| Crystal | Space group | System | Theory | Remark | Result |
|---|---|---|---|---|---|
| orthorhombic Cu<sub>2</sub>HgSiSe<sub>4</sub>(010)/cubic Mg<sub>2</sub>GeO<sub>4</sub>(110) interface | - | - | ML-r2SCAN+rVV10 | this method failed a lab check | work of separation 0.85 J/m² |
| monolayer SnO on Td-WTe2 | - | - | ML-r2SCAN+rVV10 with HSE06 band edges | this method failed a lab check | electron barrier 2.48 eV |
| Zn<sub>2</sub>Au<sub>5</sub>Ba<sub>5</sub> | C2/m | Zn–Au exchange defect, charge: 0 | ML-DFT (r2SCAN) | - | energy to exchange two nearby atoms 0.20 eV |
| AlNb<sub>8</sub>(001) surface | Fmmm | - | ML-DFT (r2SCAN) | - | surface energy 2.19 J/m2 |
| Ti(0001) contact to monolayer h-BN | - | - | ML-r2SCAN+rVV10 | - | unrelaxed work of separation 1.81 J/m² |
| glassy SiO<sub>2</sub>-Ta<sub>2</sub>O<sub>5</sub>-HfO<sub>2</sub> (26.6 mol% Ta<sub>2</sub>O<sub>5</sub> and 12.7 mol% HfO<sub>2</sub>, balance SiO<sub>2</sub>) | - | - | ML-r2SCAN+rVV10 | a learned potential made the glass | Young's modulus 75 GPa |
| ZrBa<sub>2</sub>O<sub>4</sub>(001) surface | I4/mmm | - | ML-DFT (r2SCAN) | - | adsorption energy of H by r2SCAN 0.83 eV |
| YMgAlGeO6 | P21/c | (11-1) surface | ML-DFT (r2SCAN) | - | surface energy 1.39 J/m2 |